# ML estimates for real and hypothetical materials (not simulated directly)

We ran ML-HSE06+D3 on Lu<sub>2</sub>S<sub>2</sub>Te [R-3m] and found that its predicted band gap is 2.33 eV.